Predictions of a model fitted to DFT for possibly hypothetical materials (not calculations).

Task: estimate the ML-DFT (r2SCAN) result for RhNa5 (space group Cmmm, #65).
Answer: estimated band gap 0.00 eV